Surrogate-model predictions

## Al(001) on ZrN(110) (rock salt structure)
surrogate r2SCAN+rVV10 results
remark: this method has passed no lab check, and failed one on pairs that react
work of separation: 2.98 J/m²

## P21 Te2O5(10-1) on P42/mnm SnO2(100)
surrogate r2SCAN+rVV10 results
work of separation: 1.88 J/m²

## SrHg(110) [Pm-3m]/In(101) [I4/mmm]
surrogate r2SCAN+rVV10 results
work of separation: 1.32 J/m²

## ThIr$_{5}$(0001) [P6/mmm]/Ti$_{3}$AlC(111) [Pm-3m]
surrogate r2SCAN+rVV10 results
work of separation: 6.58 J/m²

## P4/mmm TiAlN2(001) [rock salt (100)] on Pmmn Cu3Sn(001)
surrogate r2SCAN+rVV10 results
work of separation: 1.61 J/m²

## Fm-3m CoSi2(111) on Fdd2 Au2O3(100)
surrogate r2SCAN+rVV10 results
remark: this method failed a lab check: work of separation
work of separation: 3.95 J/m²

## SrPd$_{5}$(0001) [P6/mmm]/PtF$_{4}$(100) [Fdd2]
surrogate r2SCAN+rVV10 results
remark: this method failed a lab check: work of separation
work of separation: 2.49 J/m²

## AuZn(110) [Pm-3m]/Ta(100) [Im-3m]
surrogate r2SCAN+rVV10 results
work of separation: 3.64 J/m²

## Ti(0001) [P6$_{3}$/mmc]/NdCd(100) [Pm-3m]
surrogate r2SCAN+rVV10 results
work of separation: 2.84 J/m²

## Ta$_{2}$Se(001) [P4/nmm]/MoO$_{2}$(001) [P4$_{2}$/mnm]
surrogate r2SCAN+rVV10 results
work of separation: 1.06 J/m²

## Pd$_{3}$Sn(110) [Pm-3m]/Ru$_{5}$Si$_{3}$(110) [Pbam]
surrogate r2SCAN+rVV10 results
work of separation: 4.21 J/m²

## Ti$_{5}$Al$_{2}$C$_{3}$(0001) [R-3m]/LuMg(111) [Pm-3m]
surrogate r2SCAN+rVV10 results
work of separation: 2.85 J/m²

## NiSb(10-10) [P6$_{3}$/mmc]/Ca$_{2}$Sn(100) [Pnma]
surrogate r2SCAN+rVV10 results
remark: this method failed a lab check: work of separation
work of separation: 1.52 J/m²

## TaP(001) [I4$_{1}$md]/BaHfN$_{2}$(001) [P4/nmm]
surrogate r2SCAN+rVV10 results
remark: this method failed a lab check: work of separation
work of separation: 1.66 J/m²

## ZrSi(010) [Cmcm]/Pd(111) [Fm-3m]
surrogate r2SCAN+rVV10 results
work of separation: 4.07 J/m²

## CoAl(110) on TiSi(001) (FeB structure)
surrogate r2SCAN+rVV10 results
remark: this method has passed no lab check, and failed one on pairs that react
work of separation: 3.09 J/m²